Ba<sub>3</sub>LaO<sub>4</sub> (space group I4/mmm)
functional: ML-r²SCAN
rigidity modulus: 44.7 GPa

AsBrNCl (space group Cmc21), (010) surface, from the bulk band edges
functional: ML-r2SCAN+rVV10
E<sub>vac</sub> − E<sub>VBM</sub>: 6.98 eV